# Estimates from a network trained on simulations for real and hypothetical materials (not calculations)

## PtGa6Ge2O9 in Fm-3m, interstitial Ge, in the growth that favours it most
ML-r²SCAN with HSE06 band edges results
remark: further charges may be stable
ΔH$_{f}$ (E$_{F}$ = E$_{VBM}$ + E$_{g}$/2): 4.05 eV

## BeSiAs$_{2}$ in Pca2$_{1}$, No. 29, (100) slab
ML-r2SCAN results
surface energy: 0.97 J m-2

## amorphous Zr85Bi9Ni6 oxide
ML-r2SCAN results
remark: a learned potential made the glass
static k value: 24.3

## CsHgS (cesium mercury sulfide) in Cmmm, No. 65
ML-r2SCAN results
high-frequency dielectric constant ε$_{∞}$ (r2SCAN): 4.47

## Fe-Ir compound Fe$_{2}$Ir$_{3}$ in I4/mmm, No. 139, (102) slab
ML-r2SCAN results
vacuum work function: 4.88 eV

## Y$_{2}$TiO$_{5}$ (yttrium titanium oxide) in Cmcm, No. 63
ML-r2SCAN results
remark: without LO-TO splitting
top zone-centre optical mode: 745 cm⁻¹

## ThHg$_{7}$Te$_{9}$S$_{14}$ in P321, No. 150
ML-r2SCAN results
formation energy: -0.28 eV atom⁻¹

## orthorhombic BaTiO$_{3}$(100)/hexagonal NiAs(10$\bar{1}$0), lattice match 2
ML-r²SCAN+rVV10 results
remark: this method failed a lab check
work of separation W$_{sep}$: 0.61 J m-2

## Sc$_{2}$Se$_{2}$S in R$\bar{3}$m, No. 166
ML-r²SCAN+rVV10 results
remark: without LO-TO splitting
top zone-centre optical mode: 330 cm⁻¹

## Co(Zr) alloy at 750 K
ML-r2SCAN results
grain boundary segregation free energy: -0.98 eV

## Cu$_{2}$NiO$_{3}$ (copper nickel oxide) in C2/m, No. 12
ML-G0W0 with spin-orbit coupling results
estimated band gap: 1.84 eV

## amorphous Si83N12O5 at 2.475 g/cm³
ML-r2SCAN results
remark: a learned potential made the glass
static k value: 16.4